Estimated by a model fitted to DFT

| compound | system | method | binding energy (positive if they attract) (Bi_Si(+1) + Zn_C(-1) → Bi_Si–Zn_C(0)) [eV] |
|---|---|---|---|
| beta-SiC | complex of Bi on the Si site and a Zn_C substitution | ML-estimated HSE06 | 0.99 |